Machine-learning estimates, not calculations

With surrogate DFT-HSE06, we obtain for Ba on Al's site next to a vacancy of Al in wurtzite AlN in P63mc a binding energy (positive if they attract) (Fermi level at the conduction band's bottom) of -0.3 eV.
Calculations on a tungsten substitutional on gallium adjacent to a chromium interstitial defect in wurtzite GaN in P6<sub>3</sub>mc with ML-DFT-HSE06 yield a binding energy (positive if they attract) (W_Ga(+1) + Cr_i(0) → W_Ga–Cr_i(+1)) of 1.16 eV.
With estimated DFT-HSE06, we obtain for an indium substitutional on aluminum adjacent to a strontium substitutional on aluminum in alpha-Al<sub>2</sub>O<sub>3</sub> a binding energy (positive if they attract) (In_Al(-2) + Sr_Al(-1) → In_Al–Sr_Al(-3)) of -0.33 eV.
With ML-DFT-HSE06, we obtain for a copper substitutional on hafnium adjacent to a zirconium substitutional on hafnium in monoclinic HfO<sub>2</sub> a binding energy (positive if they attract) (Cu_Hf(+1) + Zr_Hf(0) → Cu_Hf–Zr_Hf(+1)) of 0.04 eV.
Calculations on B on In's site next to interstitial Cu in zinc-blende InP in F-43m with estimated DFT-HSE06 yield a binding energy (positive if they attract) (B_In(0) + Cu_i(+1) → B_In–Cu_i(+1)) of 0.19 eV.
With ML-predicted DFT-HSE06, we obtain for I on C's site next to vanadium (V, which isn't a vacancy) on Si's site in 4H-SiC in P63mc a binding energy (positive if they attract) (Fermi level at the valence band's top) of 0.1 eV.
With surrogate DFT-HSE06, we obtain for a silver substitutional on zinc adjacent to a copper substitutional on zinc in B4 ZnO a binding energy (positive if they attract) (Fermi level at the conduction band's bottom) of 0.19 eV.
Calculations on a potassium substitutional on tin adjacent to a strontium substitutional on tin in alpha-SnO in P4/nmm with ML-DFT-HSE06 yield a binding energy (positive if they attract) (K_Sn(-1) + Sr_Sn(0) + h⁺ → K_Sn–Sr_Sn(0)) of 0.23 eV.
Calculations on a copper substitutional on tin adjacent to a zinc substitutional on tin in rutile SnO<sub>2</sub> in P4<sub>2</sub>/mnm with surrogate DFT-HSE06 yield a binding energy (positive if they attract) (Fermi level at the conduction band's bottom) of -1.67 eV.
Calculations on interstitial H next to interstitial O in zinc-blende GaAs in F-43m with estimated DFT-HSE06 yield a binding energy (positive if they attract) (H_i(-1) + O_i(0) → H_i–O_i(-1)) of 0.28 eV.
Calculations on a substitutional sulfur atom adjacent to an oxygen interstitial defect in diamond-cubic Ge with ML-DFT-HSE06 yield a binding energy (positive if they attract) (S_Ge(0) + O_i(0) → S_Ge–O_i(0)) of 0.62 eV.
Calculations on an aluminum substitutional on gallium adjacent to a hydrogen interstitial defect in zinc-blende GaP with ML-predicted DFT-HSE06 yield a binding energy (positive if they attract) (Al_Ga(0) + H_i(-1) → Al_Ga–H_i(-1)) of 0.25 eV.